Estimates for ideal, clean interfaces

Task: estimate the ML-r2SCAN+rVV10 result for Fm-3m Ca(111) on P-3m1 SrMg2As2(0001) (remark: this method failed a lab check: work of separation).
Answer: interfacial work of separation 0.83 J/m²

Task: estimate the ML-r2SCAN+rVV10 result for R-3m LiPb(11-20) on P63/mmc Be(10-10).
Answer: interfacial work of separation 1.63 J/m²

Q: What does ML-r2SCAN+rVV10 give for Pnma Ni2Ge(100) on P3121 GeO2(10-11) (remark: this method failed a lab check: work of separation)?
A: The interfacial work of separation is 1.53 J/m².

Q: What does ML-r2SCAN+rVV10 give for tetragonal TiGa₃ (112) grown on orthorhombic Pd₂B (110)?
A: The interfacial work of separation is 2.48 J/m².